# A fitted model's guesses for known or invented materials (not simulated directly)

crystal  theory  remark  electron barrier height [eV]
AlGaAs2(001) contacted by VIr3  ML-r2SCAN with HSE06 band edges  this method failed a lab check  0.90